Estimated by a model fitted to DFT

| Formula | Theory | Remark | Result |
|---|---|---|---|
| Pmn21 Cu3AsS4(110) on P42/mnm SnO2(100) | ML-predicted r²SCAN+rVV10 | - | work of separation (WoS) 0.39 J/m^2 |
| Fm-3m Ni(111) on P63/mmc Hf2S(10-10) | ML-predicted r²SCAN+rVV10 | - | work of separation (WoS) 3.24 J/m^2 |
| ZnCl2(110) (Pna21) on top of Mg2SiO4(100) (Pnma) | ML-predicted r²SCAN+rVV10 | - | work of separation (WoS) 0.82 J/m^2 |
| Ti2O3(0001) (R-3c) on top of LaN(100) (Fm-3m) | ML-predicted r²SCAN+rVV10 | this method failed a lab check: work of separation | work of separation (WoS) 2.23 J/m^2 |
| Pm-3m ScAl3(110) on Fm-3m SrS(100) | ML-predicted r²SCAN+rVV10 | this method failed a lab check: work of separation | work of separation (WoS) 0.62 J/m^2 |
| F-43m BAs(111)B on Fm-3m ThO2(111) | ML-predicted r²SCAN+rVV10 | - | work of separation (WoS) 1.07 J/m^2 |
| Li2Te(110) (Fm-3m) on top of BaO(100) (Fm-3m) | ML-predicted r²SCAN+rVV10 | - | work of separation (WoS) 0.48 J/m^2 |
| Ba(110)/rutile-type TiO2(100) interface | ML-predicted r²SCAN+rVV10 | this method failed a lab check: a work of adhesion's change between two substrates | interfacial cleavage energy 1.74 J/m^2 |
| Pm-3m LaMg(111) on P63mc BeO(11-20) | ML-predicted r²SCAN+rVV10 | this method failed a lab check: work of separation | work of separation (WoS) 0.84 J/m^2 |
| Cmcm CaAg(001) on Pm-3m ThRh3(100) | ML-predicted r²SCAN+rVV10 | - | work of separation (WoS) 3.2 J/m^2 |
| P4/mmm Ba2Nb5O9(001) on Fm-3m Au(110) | ML-predicted r²SCAN+rVV10 | - | work of separation (WoS) 1.61 J/m^2 |
| Ho(10-10) (P63/mmc) on top of Zr(0001) (P63/mmc) | ML-predicted r²SCAN+rVV10 | - | work of separation (WoS) 2.85 J/m^2 |
| P4/mmm CoPt(001) on Fm-3m ScSb(100) | ML-predicted r²SCAN+rVV10 | - | work of separation (WoS) 2.82 J/m^2 |
| Pm-3n Mo3Ge(100) on F-43m BeSe(110) | ML-predicted r²SCAN+rVV10 | this method failed a lab check: work of separation | work of separation (WoS) 1.27 J/m^2 |
| NbRu(101) (P4/mmm) on top of TaAs2(10-1) (C2/m) | ML-predicted r²SCAN+rVV10 | - | work of separation (WoS) 2.61 J/m^2 |
| MoSe2(0001) (P63/mmc) on top of LaInO3(110) (Pnma) | ML-predicted r²SCAN+rVV10 | - | work of separation (WoS) 0.37 J/m^2 |